# Approximate values from a learned model (not simulated directly)

We ran ML-r2SCAN+rVV10 on tetragonal BaTiO3(100) with a RbSmO2(0001) overlayer (remark: this method failed a lab check) and found that its work of separation is 0.4 J/m².